Values estimated by a neural network:

* Ta3GaFe2AgPt (space group Pmmm): ML-DFT-r2SCAN unscreened plasma frequency 3.05 eV
* MgNi6As3P (space group P-6m2): ML-DFT-r2SCAN unscreened plasma frequency 3.56 eV
* Ga4ZrSc2 (space group Immm, orthorhombic): ML-DFT-r2SCAN unscreened plasma frequency 3.45 eV
* V6CdP2 (space group P-62m): ML-DFT-r2SCAN unscreened plasma frequency 1.68 eV
* TiY6Te2 (space group P-62m, hexagonal): ML-r2SCAN+rVV10 unscreened plasma frequency 1.43 eV
* Ag4GeP10 (space group R3m, rhombohedral): ML-DFT-r2SCAN unscreened plasma frequency 1.22 eV
* Ta10V10Si8W6S (space group P-31m): ML-DFT-r2SCAN unscreened plasma frequency 2.65 eV
* Ga5Pt3Zr2 (space group Cmc21, orthorhombic): ML-DFT-r2SCAN unscreened plasma frequency 3.36 eV
* Mo2CrZn13Ti2Hf3 (space group P4mm, tetragonal): ML-DFT-r2SCAN unscreened plasma frequency 2.65 eV
* MoNb15Ta2 (space group F-43m, cubic): ML-DFT-r2SCAN unscreened plasma frequency 6.68 eV
* Sn4Ca2Ba (space group C2/c, monoclinic): ML-DFT-r2SCAN unscreened plasma frequency 1.53 eV
* Nb4FeBi2 (space group I4/mcm): ML-DFT-r2SCAN unscreened plasma frequency 2.15 eV
* SnCu2TeS2 (space group Cmc21, orthorhombic): ML-r2SCAN+rVV10 unscreened plasma frequency 0.50 eV
* Ga2Th2Ag4Sr3 (space group C2/m, monoclinic): ML-DFT-r2SCAN unscreened plasma frequency 2.40 eV
* Tc4Ga7Nb10TiY3 (space group C2/m, monoclinic): ML-DFT-r2SCAN unscreened plasma frequency 2.35 eV
* Y4Ta7Ir8Ru15 (space group P4/mmm): ML-DFT-r2SCAN unscreened plasma frequency 3.40 eV
* SnIr8Ca3 (space group R3m, rhombohedral): ML-DFT-r2SCAN unscreened plasma frequency 3.02 eV
* Ta4AlC2S (space group P-6m2): ML-DFT-r2SCAN unscreened plasma frequency 4.98 eV
* Y2Ni2Pt5Al (space group I4mm): ML-DFT-r2SCAN unscreened plasma frequency 3.09 eV
* In6Ga2Ag3 (space group R-3m, rhombohedral): ML-DFT-r2SCAN unscreened plasma frequency 7.19 eV
* CuPt4Pd3 (space group C2/m, monoclinic): ML-DFT-r2SCAN unscreened plasma frequency 4.73 eV
* Ni4YSi2 (space group P-4m2, tetragonal): ML-DFT-r2SCAN unscreened plasma frequency 3.52 eV
* Ac5GeS4 (space group I4/m): ML-r2SCAN+rVV10 unscreened plasma frequency 4.09 eV
* Sn3AgSr (space group Cm, monoclinic): ML-DFT-r2SCAN unscreened plasma frequency 4.06 eV